Machine-learning estimates for known or invented materials.

We ran ML-r2SCAN with spin–orbit coupling on CaPdO3 in P21/c and found that its k-linear spin-splitting coefficient of the valence band is 0.0000 eV Å.
We ran ML-r2SCAN on Sc3Cu in Pnma and found that its largest local moment is 0.130 μB.
We ran ML-r2SCAN on Ce4Y2Sc9Au6 in P-62m and found that its smallest principal plasma frequency is 1.08 eV.
We ran ML-r2SCAN on RbEuS2 in P-3 and found that its transport spin polarisation is 100 %.
When Sr3MoTe5 in I4/mcm is calculated with ML-r2SCAN, the max. phonon frequency is 249 cm⁻¹.
We ran ML-r2SCAN on CaCo2SbN in Cmcm and found that its largest local spin moment inside an integration sphere is 1.10 μB.
When Mn7Ga in Fm-3m is calculated with ML-r2SCAN, the localized surface plasmon resonance quality factor −ε_1/ε_2 at 633 nm is 0.07.
When GdTi6Sn4 in P3m1 is calculated with ML-r2SCAN, the small-sphere absorption in water over the 700–1350 nm range is 5.41 μm²/μm³.